Neural-network predictions for real and hypothetical materials (not calculations).

[ML-r²SCAN] amorphous 44.9SnO2-21.8Ga2O3-14.3In2O3-19ZnO (mol%) (remark: a learned potential made the glass): static dielectric constant = 14.1